Estimates for ideal, clean interfaces

According to ML-predicted r2SCAN+rVV10, the Cu3Sn(100)/GeS(100) interface (remark: this method failed a lab check: work of separation) has an ideal work of separation of 0.66 J/m².

According to ML-predicted r2SCAN+rVV10, P63/m Nb3S4(10-10) on Pm-3m NbRh3(110) has an ideal work of separation of 2.47 J/m².

At the ML-predicted r2SCAN+rVV10 level, the NbB2(0001)/Ni3B(010) interface shows an ideal work of separation of 5.58 J/m².

At the ML-predicted r2SCAN+rVV10 level, Al(111) on Si-ended Mo5Si3(110) (W5Si3 structure) (remark: this method has passed no lab check, and failed one on pairs that react) shows an ideal work of separation of 2.14 J/m².

At the ML-predicted r2SCAN+rVV10 level, the TaSi2(0001)/hexagonal Co(10-10) interface shows an ideal work of separation of 5.33 J/m².

According to ML-predicted r2SCAN+rVV10, P4/mbm Nb3Si2(100) on P63/mmc BN(0001) (remark: this method failed a lab check: work of separation) has an ideal work of separation of 0.78 J/m².

According to ML-predicted r2SCAN+rVV10, the FeAl6(100)/InGaSb2(100) [zincblende (110)] interface (remark: this method failed a lab check: work of separation) has an ideal work of separation of 1.25 J/m².

According to ML-predicted r2SCAN+rVV10, ZnTiO3(0001) covered by Re(0001) (remark: this method failed a lab check: a work of adhesion's change between two substrates) has an ideal work of separation of 1.34 J/m².